Machine-learning estimates, not calculations

When one Y atom in place of a host Zn atom immediately neighbouring the Sc_Zn substitutional defect in wurtzite ZnO is calculated with ML-estimated HSE06, the binding energy for E_F pinned at mid-gap is -0.4 eV.
We ran ML-predicted HSE06 on a complex of scandium in place of one beryllium atom and an extra, interstitial carbon atom in wurtzite BeO (remark: shallow levels aren't counted) and found that its transition level for +5/+3 relative to the VBM is 1.2 eV.
When the S_O substitutional defect with Br occupying one O site as its nearest neighbour in monoclinic HfO2 is calculated with surrogate HSE06, the fixed-charge binding energy (q = +3) is 0.4 eV.
We ran ML-predicted HSE06 on the Ga_Si-Cl_i complex in diamond cubic Si in Fd-3m and found that its binding energy of the pair in charge state 0 is 0.76 eV.
When the Al_Si substitutional defect adjacent to substitutional Se on the O site in alpha-quartz SiO2 is calculated with ML-HSE06, the Fermi-level-dependent binding energy at the valence band's top is 3.95 eV.
When the first-neighbour pair formed by the B-on-Ce substitution and P occupying one O site in fluorite CeO2 is calculated with ML-predicted HSE06, the binding energy of the complex formed via B_Ce(-1) + P_O(-1) → B_Ce–P_O(-2) is 1.7 eV.
We ran ML-estimated HSE06 on Mn at a site normally held by La and the Zr_La substitutional defect on neighbouring sites in hexagonal La2O3 and found that its association energy for Mn_La(+1) + Zr_La(+1) → Mn_La–Zr_La(+2) is 0.21 eV.
We ran estimated HSE06 on substitutional Al on the In sublattice paired with a Be_i interstitial in bixbyite In2O3 in Ia-3 and found that its binding energy (positive if they attract) (Fermi level at the conduction band's bottom) is 0.43 eV.
We ran surrogate HSE06 on Cl substituting for N and the O monovacancy on neighbouring sites in Si2N2O in Cmc21 (remark: shallow levels aren't counted) and found that its 0/-1 charge-state transition energy above the VBM is 5.3 eV.
We ran ML-predicted HSE06 on Li replacing an Al atom paired with W on the Al site in α-Al2O3 and found that its binding energy (positive if they attract) (Fermi level at the conduction band's bottom) is -1.6 eV.
When the C-on-W substitution and the V_Se defect on neighbouring sites in bulk 2H-WSe2 is calculated with ML-predicted HSE06, the defect-pair binding energy for C_W(-1) + v_Se(0) → C_W–v_Se(-1) is 0.92 eV.
When Na on Si's site next to Si on N's site in β-Si3N4 is calculated with ML-HSE06, the binding energy (positive if they attract) (Na_Si(-3) + Si_N(-1) → Na_Si–Si_N(-4)) is -0.62 eV.
We ran surrogate r2SCAN on substitutional W on the Ti sublattice diffusing with a Ti vacancy in TiC (rock-salt) and found that its kinetic barrier to long-range diffusion is 5.57 eV.
When the Cl_O-Ga_O complex in monoclinic ZrO2 is calculated with ML-predicted HSE06 (remark: shallow levels aren't counted), the -2/-3 charge-state transition energy above the VBM is 5.16 eV.
We ran ML-HSE06 on the 1NN complex of substitutional F on the Te site with a single B atom replacing Cd in zinc-blende CdTe and found that its fixed-charge binding energy (q = +2) is -0.05 eV.
When the F_As-N_As pair in In0.5Ga0.5As, with In and Ga in alternate (001) planes (the real alloy is mostly random) is calculated with surrogate HSE06, the pair binding energy at total charge 0 is 0.41 eV.
When K substituting for Hf in the first coordination shell of the In_Zr substitutional defect in HfZrO4 in Pc (an ordered alloy) is calculated with ML-predicted HSE06, the binding energy for E_F pinned at mid-gap is -0.29 eV.
When a nearest-neighbor pair of substitutional S on the Ge sublattice and C replacing a Ge atom in zinc-blende SiGe in F-43m (an ordered alloy) is calculated with ML-HSE06, the binding energy of the neutral pair is 0.34 eV.
When S in interstitial configuration in the +1 charge state in SiC (3C) is calculated with ML-estimated r2SCAN, the migration energy is 1.87 eV.
When mobile interstitial Re [+2] in MgO (rock-salt) is calculated with ML-predicted r2SCAN, the migration energy is 1.48 eV.
When the Ge_Ga substitutional defect and a single I atom replacing N side by side in wurtzite GaN is calculated with estimated HSE06 (remark: shallow levels aren't counted), the +3/+1 level relative to the VBM is 2.17 eV.
When H(i), q = +1 in BAs in F-43m (zinc-blende) is calculated with estimated r2SCAN, the migration energy is 0.59 eV.
When Ag on Si's site next to Br on O's site in hafnon, HfSiO4 is calculated with estimated HSE06, the binding energy of the complex formed via Ag_Si(-2) + Br_O(+1) → Ag_Si–Br_O(-1) is 2.07 eV.
We ran ML-estimated r2SCAN on Be on the Ni site paired with a Ni vacancy in fcc Ni and found that its migration enthalpy is 1.03 eV.
When an extra, interstitial manganese atom beside a missing gallium atom in zinc-blende GaAs is calculated with ML-estimated HSE06, the binding energy (positive if they attract) (v_Ga(-1) + Mn_i(+2) → v_Ga–Mn_i(+1)) is 1.97 eV.
We ran ML-HSE06 on the Mg_C-Sb_C pair in diamond and found that its fixed-charge binding energy (q = -1) is 2.48 eV.
We ran estimated HSE06 on a complex of a Ga_O substitution and a K_i interstitial in anatase TiO2 and found that its energy lowering upon pairing, Ga_O(0) + K_i(+1) → Ga_O–K_i(+1) is 0.13 eV.
When silver at a gallium site next to a missing oxygen atom in beta-Ga2O3 is calculated with estimated HSE06 (remark: shallow levels aren't counted), the E_C − ε(0/-2) is 0.63 eV.
When Cl migration by the vacancy mechanism in AlN in P63mc (wurtzite, on N's site, paired with a vacancy of N, charge +3) is calculated with ML-estimated r2SCAN, the kinetic barrier to long-range diffusion is 4.5 eV.
When N on the S sublattice as a nearest neighbour of substitutional Ti on the W site in 2H-WS2 is calculated with surrogate HSE06 (remark: shallow levels aren't counted), the -1/-2 thermodynamic level (from VBM) is 0.9 eV.
We ran ML-estimated r2SCAN on Sb(i), q = +5 in Y3Al5O12 (garnet) and found that its activation energy for migration is 1.96 eV.
We ran surrogate HSE06 on one F atom in place of a host N atom with one Be atom in place of a host B atom as its nearest neighbour in BN in F-43m and found that its complex binding energy for total charge -1 is 0.98 eV.